Estimated by a model fitted to DFT

| Formula | Functional | Remark | Result |
|---|---|---|---|
| Sr(111) on La2O3(0001) (A-type sesquioxide structure) | ML-estimated r²SCAN+rVV10 | this method failed a lab check: a work of adhesion's change between two substrates | work of separation (WoS) 0.71 J m⁻² |
| B2 ErMg(110) on an orthorhombic Ca$_{3}$GeO(121) substrate | ML-estimated r²SCAN+rVV10 | this method failed a lab check: work of separation | work of interfacial separation 1.18 J m⁻² |
| rutile RuO$_{2}$(100) on an orthorhombic W$_{2}$C(101) substrate | ML-estimated r²SCAN+rVV10 | - | work of interfacial separation 4.18 J m⁻² |
| Re(0001) bonded to SrVO$_{3}$(110) (cubic perovskite structure) | ML-estimated r²SCAN+rVV10 | this method has passed no lab check, and failed one on pairs that react | work of separation (WoS) 1.63 J m⁻² |